Surrogate-model predictions

PdCoO₂ (0001) on WC (10-10) | ML-r2SCAN+rVV10 | interfacial work of separation 5.11 J m-2
Mo (100) on DyH₂ (111) | ML-r2SCAN+rVV10 | interfacial work of separation 2.79 J m-2
NiMnSb (100) on LaOCl (001) | ML-r2SCAN+rVV10 (remark: this method failed a lab check: work of separation) | interfacial work of separation 0.77 J m-2
NiSi₂ (111) on TiSb₂ (112) | ML-r2SCAN+rVV10 | interfacial work of separation 1.52 J m-2
V-terminated SrVO₃ (001) covered by RuAl (110) | ML-r2SCAN+rVV10 (remark: this method has passed no lab check, and failed one on pairs that react) | interfacial work of separation 1.92 J m-2
ZrSi (111) on SiC (110) (F-43m) | ML-r2SCAN+rVV10 (remark: this method failed a lab check: work of separation) | interfacial work of separation 2.61 J m-2
Pm-3m Ni3Si(111) on Fm-3m Yb(111) | ML-r2SCAN+rVV10 | interfacial work of separation 2.94 J m-2
YB₁₂ (110) on RbI (100) | ML-r2SCAN+rVV10 (remark: this method failed a lab check: work of separation) | interfacial work of separation 0.52 J m-2
TiC (110) covered by La (111) | ML-r2SCAN+rVV10 (remark: this method has passed no lab check, and failed one on pairs that react) | interfacial work of separation 3.66 J m-2
Pm-3m TiIr3(100) on Fm-3m HoS(100) | ML-r2SCAN+rVV10 | interfacial work of separation 3.02 J m-2
I41/amd ScPO4(100) on Immm Sr2PdO3(101) | ML-r2SCAN+rVV10 | interfacial work of separation 0.71 J m-2
Im-3m Mo(111) on P6/mmm MgB2(10-11) | ML-r2SCAN+rVV10 | interfacial work of separation 3.38 J m-2